ML estimates for materials that may not exist (not first-principles results)

VCoSi/Ga2AsP(110) | ML-DFT (r2SCAN) | specific interfacial energy 1.72 J/m²
ScCu2Ga/diamond(110) | ML-DFT (r2SCAN) | specific interfacial energy 3.42 J/m²
ScPd/AlGaSb2(001) | ML-DFT (r2SCAN) | specific interfacial energy 0.21 J/m²
PtGe2/Ga2AsSb(001) | ML-DFT (r2SCAN) | specific interfacial energy 0.53 J/m²
PtSb/AlSb(110) | ML-DFT (r2SCAN) | specific interfacial energy 0.11 J/m²
YGa2/AlAs(110) | ML-DFT (r2SCAN) | specific interfacial energy 0.38 J/m²
ScPd/6H-SiC(0001) | ML-DFT (r2SCAN) | specific interfacial energy 1.50 J/m²
BePd on ZnO(000-1) | ML-DFT (r2SCAN) | specific interfacial energy -1.78 J/m²
Sc/AlGaAs2(110) | ML-DFT (r2SCAN) | specific interfacial energy -2.48 J/m²
Mo/CdSe(10-10) | ML-DFT (r2SCAN) | specific interfacial energy 1.28 J/m²
Sb/AlGaN2(10-10) | ML-DFT (r2SCAN) | specific interfacial energy 1.69 J/m²
Au/AlGaSb2(001) | ML-DFT (r2SCAN) | specific interfacial energy -0.02 J/m²